Estimates from a network trained on simulations for real and hypothetical materials

We ran ML-r2SCAN with HSE06's shift on amorphous phosphorus-tellurium-selenium (22 at.% P, 23 at.% Te and 55 at.% Se) (remark: a learned potential made the glass; this method failed a lab check) and found that its estimated Tauc-plot optical bandgap is 1.10 eV.